Estimates, from a fitted model

For each compound: ML-estimated thermal conductivity [W m⁻¹ K⁻¹]; ML-estimated highest phonon frequency [THz]
Cd₆H₉PbS₂ClO₁₀: 1.22 75.2
NiAs₃: 16.2 8.75
Tm₁.₁₂Ir₀.₃₉₂Rh₀.₅₈₈Sb₀.₉: 7.9 6.60
KSbTe₂: 0.80 4.81
As1.9P0.1O3: 1.77 27.5
Tl₂Ge(AsSe₃)₂: 0.465 8.52
Ta₃Pd [Cmmm, orthorhombic]: 12.3 6.71
Sc₀.₅Yb₁.₅Si₂O₇: 3.87 31.5
CeCo₂Ni: 10.9 8.41
Nd₂MgReO₆: 2.93 22.0
GaSnMg₃ [R3̄, rhombohedral]: 9.9 7.57
Zn₀.₈Mg₀.₂Se: 4.39 9.20
Ba₀.₆₉K₀.₃₁O₂: 1.27 27.6
C₂Co₀.₀₀₁₁Mg₀.₉₈₂Ni₀.₀₀₉₉O₆Pt₀.₀₀₃Sr₁.₀₀₄: 3.59 45.1
Cs₂Sb₈Se₁₃ [P2₁/m, monoclinic]: 0.63 6.80
AuSe4Cl4 [Pca21]: 0.66 10.9
Nd₂Te₂Se: 1.28 5.10
DyGa3P4: 5.2 11.3
ScCCl₇: 1.61 33.1
Nd₂Ge₂O₇ (neodymium pyrogermanate): 2.21 25.3
KBiTe₂: 0.78 3.97
Zr0.81Ti0.19CoSb: 11.5 8.10
RbLu(WO₄)₂ [C2/c, monoclinic]: 2.82 27.8
AgNdS₂: 1.01 8.24
ScRuSb [F4̄3m, cubic]: 13.5 7.79
N₂SnSr: 7.5 18.0
Zn₀.₃Mn₀.₇Te: 2.77 6.11
Ir₀.₈₈₂₇Rh₀.₀₂₇₃Se₂ [Pa3̄, cubic]: 4.27 7.99
Cs2Rb3Pd2I9Cl3: 0.471 7.93
LiIn₀.₉Ga₀.₁S₂: 4.84 12.1
Ba₂DyTaO₆: 3.06 24.5
In₀.₉B₀.₁N: 17.0 24.5